an ML model of the study of adsorption in HSE06 (starting from r2SCAN's structures) predicts that a (130)-oriented surface of Zr₄BN₂ (Cmcm, No. 63) has a HSE06 adsorption energy of H of -1.6 eV.

ML-RPBE gives a (100)-oriented surface of Ce₁₆Ga₃Cu₃₆SiRh₁₂ (Im3̄m, No. 229) a ΔE_H (RPBE) of -0.6 eV.

ML-RPBE gives a (101̄4)-oriented surface of Fe₆Cr₂Y₃Si₁₂ (R3̄m, No. 166) a ΔE_H (RPBE) of -0.6 eV.

ML-RPBE predicts that a (321)-oriented surface of Be₃Se₈ (Im3̄m, No. 229) has a ΔE_H (RPBE) of 0.3 eV.

an ML model of the study of adsorption in HSE06 (starting from r2SCAN's structures) predicts that a (100)-oriented surface of Ga₂AlP₃ (Pbca, No. 61) has a HSE06 adsorption energy of S of -0.1 eV.

ML-RPBE predicts that a (101̄0)-oriented surface of Hf₂Mo (P6₃/mmc, No. 194) has a ΔE_ads(OH) at the RPBE level of -2.1 eV.

ML-r2SCAN predicts that a (501)-oriented surface of ScPd₂B (C222₁, No. 20) has an E_ad of O using r²SCAN of -2.2 eV.

an ML model of the study of adsorption in HSE06 (starting from r2SCAN's structures) gives a (001)-oriented surface of Mo₅P₄ (I4/m, No. 87) a HSE06 adsorption energy of H of -0.8 eV.

ML-RPBE predicts that a (011̄)-oriented surface of CoY₆Cl₁₀ (P1̄, No. 2) has a ΔE_H (RPBE) of -0.4 eV.

ML-RPBE gives the (201) surface of Pt4GaAl3 (P4/mmm) a ΔE_N (RPBE) of 0.8 eV.

ML-r2SCAN predicts that a (110)-oriented surface of Ta₅Te₄ (I4/m, No. 87) has an E_ad of S using r²SCAN of -1.1 eV.

ML-r2SCAN predicts that a (211)-oriented surface of CuPd₄Mg₅ (P4/mmm, No. 123) has a r²SCAN adsorption energy of CO of -1.2 eV.

ML-RPBE predicts that the (-111) surface of K3LiMgP14 (P1) has a ΔE_H (RPBE) of 0.5 eV.

ML-r2SCAN gives a (201)-oriented surface of SnScNi₆ (Cmmm, No. 65) an E_ad of Cl using r²SCAN of -2.1 eV.

ML-RPBE gives a (130)-oriented surface of Cd₂MgS₃ (Cmc2₁, No. 36) a ΔE_H (RPBE) of 1.5 eV.

ML-r2SCAN gives a (100)-oriented surface of Nb₃₂C₃₁ (Pm3̄m, No. 221) an E_ad of H using r²SCAN of 0.0 eV.

ML-r2SCAN predicts that a (110)-oriented surface of Cr₃Ta (Fm3̄m, No. 225) has a r²SCAN adsorption energy of H₂O of -0.8 eV.

ML-RPBE predicts that the (121) surface of Sc3Ge2Zn (Pnma) has a ΔE_H (RPBE) of -0.8 eV.

ML-RPBE predicts that a (011̄2)-oriented surface of Ag₂Li₂Ge (R3̄m, No. 166) has a ΔE_H (RPBE) of 0.0 eV.

ML-RPBE gives a (100)-oriented surface of LiNb₃ (Pm3̄n, No. 223) a ΔE_H (RPBE) of -0.8 eV.

ML-RPBE predicts that a (110)-oriented surface of MgSiAs₂ (I4̄2d, No. 122) has a ΔE_C (RPBE) of 3.7 eV.

an ML model of the study of adsorption in HSE06+D4 (starting from r2SCAN's structures) gives a (110)-oriented surface of MoTi₃ (Fm3̄m, No. 225) a N adsorption energy (HSE06+D4) of -3.1 eV.

ML-RPBE predicts that a (010)-oriented surface of Hf₄NaB₅ (Immm, No. 71) has a ΔE_ads(OH) at the RPBE level of -1.3 eV.

ML-r2SCAN gives the (131) surface of TaNb2Zn (Cmmm) a r²SCAN adsorption energy of NH₃ of -1.2 eV.

ML-r2SCAN predicts that a (210)-oriented surface of SnAu₄Sb (P2₁/m, No. 11) has a r²SCAN adsorption energy of CO of -0.4 eV.

an ML model of the study of adsorption in HSE06 (starting from r2SCAN's structures) gives a (110)-oriented surface of V₂RuZnO₇ (P2₁/c, No. 14) a HSE06 adsorption energy of N of 0.3 eV.

ML-RPBE gives the (010) surface of Sc2B3Nb (Cmcm) a ΔE_N (RPBE) of -2.4 eV.

ML-r2SCAN predicts that a (151)-oriented surface of Al₅Rh₆Hf (Cmmm, No. 65) has a r²SCAN adsorption energy of SH of -1.5 eV.

ML-RPBE gives the (0001) surface of Zr10In2Si7O5 (P63/mcm) a ΔE_ads(OOH) at the RPBE level of 3.5 eV.

ML-r2SCAN gives a (0001)-oriented surface of Co₈LiZr₃ (R3m, No. 160) an E_ad of S using r²SCAN of -3.1 eV.

an ML model of the study of adsorption in HSE06 (starting from r2SCAN's structures) predicts that a (213̄1)-oriented surface of VAlO₄ (R32, No. 155) has a HSE06 adsorption energy of H of -0.9 eV.

an ML model of the study of adsorption in HSE06 (starting from r2SCAN's structures) gives a (100)-oriented surface of Co₆CaGe₂ (P4/mmm, No. 123) a ΔE_ads(COOH) at the HSE06 level of -1.9 eV.